Estimated by a model fitted to DFT

Task: estimate the surrogate HSE06 result for an Al–Sc defect pair (Al_Si–Sc_Si) in alpha-quartz silicon(IV) oxide (space group #154).
Answer: association energy for Al_Si^- + Sc_Si^0 → (Al_Si-Sc_Si)^- (> 0 is attractive) 0.63 eV

Task: estimate the ML-HSE06 result for Ag on Hf's site next to Ta on Hf's site in HfO2 (space group Pca21).
Answer: association energy for Ag_Hf^2- + Ta_Hf^+ → (Ag_Hf-Ta_Hf)^- (> 0 is attractive) 0.58 eV

Q: What does surrogate HSE06 give for Va_La-mediated Ba_La diffusion in hexagonal lanthanum sesquioxide (space group #164) (charge state -4)?
A: The migration barrier is 1.88 eV.

Task: estimate the estimated HSE06 result for a Sc–vacancy defect pair (Sc_Ge–Va_Ge) in alpha-quartz germanium(IV) oxide.
Answer: association energy for Sc_Ge^- + Va_Ge^- → (Sc_Ge-Va_Ge)^2- (> 0 is attractive) 1.36 eV

Q: What does estimated HSE06 give for interstitial Co next to interstitial Li in diamond cubic Si (space group Fd-3m) (remark: shallow levels aren't counted)?
A: The (+/0) donor level above the valence band is 1 eV.

Q: What does surrogate HSE06 give for diffusion of interstitial Ni in zinc-blende boron monoarsenide (space group #216) (charge state +2)?
A: The migration barrier is 1.88 eV.

Task: estimate the ML-estimated HSE06 result for an As–Mo defect pair (As_O–Mo_Ga) in beta-gallium sesquioxide (space group #12) (remark: shallow levels aren't counted).
Answer: (+/0) donor level below the conduction band 1.56 eV

Task: estimate the estimated HSE06 result for a K–vacancy defect pair (K_Al–Va_As) in cubic aluminium arsenide (remark: shallow levels aren't counted).
Answer: (-/2-) double acceptor level above the valence band 2.07 eV